Approximate values from a learned model.

Compound & Symmetry & Theory & c-axis electron effective mass [m₀] \\
\hline
Rb2CaMgSb2 & P-4m2 & ML-r²SCAN+rVV10 & 0.280 \\
CdZn2Ge3As2P4 & I-42d & ML-r²SCAN & 0.137 \\
SrMn(SeO$_{4}$)$_{2}$ & R$\bar{3}$ & ML-r²SCAN+U & 0.52 \\
LiIn$_{3}$Ag$_{2}$Te$_{6}$ & P$\bar{1}$ & ML-r²SCAN & 0.158 \\
K$_{2}$MgBr$_{4}$ & Cmmm & ML-r²SCAN+rVV10 & 0.37 \\
CdTiN$_{2}$ & I4$_{1}$/amd & ML-r²SCAN & 1.09 \\
Cd3As3P5C3 & P212121 & ML-r²SCAN & 0.87 \\
Zn$_{3}$PtO$_{5}$ & Pmma & ML-r²SCAN & 0.61 \\
PbTcCl$_{6}$ & P$\bar{3}$1c & ML-r²SCAN+U+rVV10 & 12.2 \\
Ca$_{2}$PH & P4/nmm & ML-r²SCAN & 0.81 \\
Be$_{3}$CdPo$_{4}$ & I$\bar{4}$2m & ML-r²SCAN & 0.259 \\
Dy$_{5}$H$_{9}$I$_{4}$FeN$_{2}$ & P2$_{1}$ & ML-r²SCAN+rVV10 & 3.2 \\
KRb5RhI2Br7 & P-3m1, #164 & ML-r²SCAN+rVV10 & 4.1 \\
Cu$_{2}$In$_{2}$Se$_{3}$S & C2 & ML-r²SCAN & 0.061 \\
Li$_{3}$N$_{11}$ & Pbcn & ML-r²SCAN & 3.2 \\
ordered Zn$_{0.75}$Cd$_{0.25}$S & Pmn2$_{1}$ & ML-r²SCAN & 0.193 \\
K$_{2}$CaNb$_{2}$O$_{7}$ & I4/mmm & ML-r²SCAN & 4.4 \\
TlSnAsF$_{6}$ & P3 & ML-r²SCAN+rVV10 & 1.05 \\
K$_{2}$Ag$_{2}$HfTe$_{4}$ & C222 & ML-r²SCAN+rVV10 & 0.59 \\
BaPbSO$_{6}$ & P312 & ML-r²SCAN & 0.96 \\
MgTiWO$_{6}$ & P$\bar{3}$1c & ML-r²SCAN & 5.7 \\
ZnMn(SmO$_{3}$)$_{2}$ & R$\bar{3}$ & ML-r²SCAN+U & 1.41 \\
BaGdAgSe$_{3}$ & Cmcm & ML-r²SCAN+rVV10 & 1.37 \\
RbMgSbCl$_{6}$ & P3m1 & ML-r²SCAN+rVV10 & 3.0 \\
CuScSnS$_{3}$ & Pnma & ML-r²SCAN & 1.62 \\
Sn$_{2}$CrTaO$_{6}$ & R3 & ML-r²SCAN+U & 1.36 \\
Sr2TiSiO6 & P-1 & ML-r²SCAN & 2.19 \\
ZrV2O6F2 & P-3m1 & ML-r²SCAN+rVV10 & 7.0 \\
Ag$_{2}$BeSe$_{2}$O$_{8}$ & P-1 & ML-r²SCAN & 0.48 \\
Sr3LaInS6 & R-3c & ML-r²SCAN+rVV10 & 0.36 \\
AsScFe$_{2}$O$_{6}$ & R3 & ML-r²SCAN+U & 6.4 \\
magnesium chloride fluoride (MgClF) & Pmn2$_{1}$ & ML-r²SCAN & 0.42 \\